Properties predicted by machine learning for possibly hypothetical materials:

Formula  Space group  Theory  Estimated energy band gap [eV]
ZrCa2O6  P2_1/c  ML-HSE06 hybrid DFT  5.18
Tl2YBiS4  P2/m  ML-HSE06 hybrid DFT  1.15
Ni4OsTe  Pnma  ML-HSE06 hybrid DFT  0.00
Zn5O4S  Cmc2_1  ML-HSE06 hybrid DFT  2.47
BaReO4F  Pmn2_1  ML-HSE06 hybrid DFT  5.56
Li5Ge2B12  Amm2  ML-HSE06 hybrid DFT  0.00
Sr3PoO6  P2_1/c  ML-GW (G₀W₀@r2SCAN)  3.89
RuFe2IrO6  P1  ML-HSE06 hybrid DFT  1.08
LiSc4AlS8  F-43m  ML-HSE06 hybrid DFT  2.12
AgGeAsO6  P312  ML-HSE06 hybrid DFT  1.54
Ag2ZnSiTe2Se2  C2  ML-G0W0 with spin-orbit coupling  1.47
Sr6Zn3TeW2O18  P2_1/m  ML-GW (G₀W₀@r2SCAN)  4.60